Surrogate-model predictions for real and hypothetical materials (not first-principles results).

Formula & Method & Remark & Predicted optical gap E_opt from Tauc extrapolation [eV] \\
\hline
Te90In7Ge3 glass & ML-r2SCAN with HSE06's shift & a learned potential made the glass; this method failed a lab check & 0.5 \\
B2O3–SiO2–La2O3 glass (28.8 mol% B2O3, 56.1 mol% SiO2, 15.1 mol% La2O3) & ML-r2SCAN with HSE06's shift & a learned potential made the glass; this method failed a lab check & 6.6 \\
Te45As37Se18 glass & ML-r2SCAN with HSE06's shift & a learned potential made the glass; this method failed a lab check & 0.8 \\
GeO2-Y2O3-La2O3 glass (molar ratio 94.7:4.2:1.1) & ML-r2SCAN with HSE06's shift & a learned potential made the glass; this method failed a lab check & 4.7 \\
amorphous Sb82Zn6W7Sn5 oxide & ML-r2SCAN with HSE06's shift & a learned potential made the glass; this method failed a lab check & 3.1 \\
Ti0.77Te0.23O1.31N0.46 glass & ML-r2SCAN with HSE06's shift & a learned potential made the glass; this method failed a lab check & 3.0 \\
Se78Ti22 glass & ML-r2SCAN with HSE06's shift & a learned potential made the glass; this method failed a lab check & 1.5 \\
amorphous Hf62Y38 oxynitride with 11% N & ML-r2SCAN with HSE06's shift & a learned potential made the glass; this method failed a lab check & 4.2 \\
Si0.83Zr0.17O0.74N0.84 glass & ML-r2SCAN with HSE06's shift & a learned potential made the glass; this method failed a lab check & 3.7 \\
amorphous Si20Ge8Sb5Se67 & ML-r2SCAN with HSE06's shift & a learned potential made the glass; this method failed a lab check & 2.0 \\
Sb35Te35Si30 glass & ML-r2SCAN with HSE06's shift & a learned potential made the glass; this method failed a lab check & 0.6 \\
Te41Sb25P24Ge10 glass & ML-r2SCAN with HSE06's shift & a learned potential made the glass; this method failed a lab check & 0.5 \\
PbO–TeO2–Al2O3 glass (45.8 mol% PbO, 42.5 mol% TeO2, 11.7 mol% Al2O3) & ML-r2SCAN with HSE06's shift & a learned potential made the glass; this method failed a lab check & 3.5 \\
Se35Al33Ba32 glass & ML-r2SCAN with HSE06's shift & a learned potential made the glass; this method failed a lab check & 2.4 \\
Si0.67Sc0.14Al0.11Zr0.08O1.63N0.16 glass & ML-r2SCAN with HSE06's shift & a learned potential made the glass; this method failed a lab check & 5.3 \\
TiO2–HfO2–SrO–Ta2O5 glass (51.6 mol% TiO2, 29.5 mol% HfO2, 13.7 mol% SrO, 5.3 mol% Ta2O5) & ML-r2SCAN with HSE06's shift & a learned potential made the glass; this method failed a lab check & 4.3 \\
ZnO–Al2O3–WO3 glass (53 mol% ZnO, 20.5 mol% Al2O3, 26.5 mol% WO3) & ML-r2SCAN with HSE06's shift & a learned potential made the glass; this method failed a lab check & 4.2 \\
amorphous Hf75B25 oxide & ML-r2SCAN with HSE06's shift & a learned potential made the glass; this method failed a lab check & 5.6 \\
Al0.93Y0.07O0.78N0.48 glass & ML-r2SCAN with HSE06's shift & a learned potential made the glass; this method failed a lab check & 4.4 \\
Se45Ag31As24 glass & ML-r2SCAN with HSE06's shift & a learned potential made the glass; this method failed a lab check & 0.9 \\
SiO2–La2O3–GeO2–BaO glass (55 mol% SiO2, 17 mol% La2O3, 15.2 mol% GeO2, 12.9 mol% BaO) & ML-r2SCAN with HSE06's shift & a learned potential made the glass; this method failed a lab check & 6.1 \\
amorphous Si64Mg27W5Fe4 oxynitride with 15% N & ML-r2SCAN with HSE06's shift & a learned potential made the glass; this method failed a lab check & 4.8 \\
Al2O3–B2O3–SiO2 glass (53.5 mol% Al2O3, 21.9 mol% B2O3, 24.6 mol% SiO2) & ML-r2SCAN with HSE06's shift & a learned potential made the glass; this method failed a lab check & 6.3 \\
Te51Se33Zn16 glass & ML-r2SCAN with HSE06's shift & a learned potential made the glass; this method failed a lab check & 0.7 \\
Se65K25Si10 glass & ML-r2SCAN with HSE06's shift & a learned potential made the glass; this method failed a lab check & 1.9 \\
Se50Sb34Te13Ge3 glass & ML-r2SCAN with HSE06's shift & a learned potential made the glass; this method failed a lab check & 1.2 \\
TeO2-Sc2O3-SiO2 glass (molar ratio 83.9:7.5:8.6) & ML-r2SCAN with HSE06's shift & a learned potential made the glass; this method failed a lab check & 3.7 \\
ZrO2–La2O3–Y2O3 glass (67.5 mol% ZrO2, 25.2 mol% La2O3, 7.3 mol% Y2O3) & ML-r2SCAN with HSE06's shift & a learned potential made the glass; this method failed a lab check & 5.2 \\
amorphous In58Fe42 oxide & ML-r2SCAN with HSE06's shift & a learned potential made the glass; this method failed a lab check & 2.7 \\
Si0.58Al0.31W0.11O0.86N0.73 glass & ML-r2SCAN with HSE06's shift & a learned potential made the glass; this method failed a lab check & 4.1 \\
S53Ge30Te17 glass & ML-r2SCAN with HSE06's shift & a learned potential made the glass; this method failed a lab check & 1.4 \\
Ta2O5–ZrO2–TiO2–Nb2O5 glass (28.4 mol% Ta2O5, 51.4 mol% ZrO2, 13.5 mol% TiO2, 6.8 mol% Nb2O5) & ML-r2SCAN with HSE06's shift & a learned potential made the glass; this method failed a lab check & 4.5 \\